Learned estimates of DFT results (not simulated directly):

When a (1-20)-oriented surface of GaMg2Sr2 in P-1, No. 2 is calculated with ML-DFT-r2SCAN, the surface energy is 0.60 J/m².
When Sn(100)/monolayer ZrS2 is calculated with ML-r2SCAN+rVV10, the unrelaxed work of separation is 0.47 J/m².
When the (10-11) surface of Sb3OTe3 in P63/m is calculated with ML-DFT-r2SCAN, the work function is 4.30 eV.
When a (11-21)-oriented surface of Be2Co in P-62m, No. 189 is calculated with ML-RPBE, the adsorption energy of H by RPBE is -0.62 eV.
When F-43m BAs(110) on I4/m Ga2Te5(121), fit 2 is calculated with ML-r2SCAN+rVV10 with HSE06 band edges, the valence offset (film less substrate) is 0.40 eV.
When Si36Ta20Zr44 metallic glass is calculated with ML-DFT-r2SCAN (remark: a learned potential made the glass), the density is 7.64 g/cm³.
When SrBiYO5 in C2/c is calculated with ML-DFT-HSE06, the electronic permittivity is 3.81.
When C15H10N2O in P-1, No. 2 is calculated with ML-DFT-r2SCAN, the predicted band gap is 2.36 eV.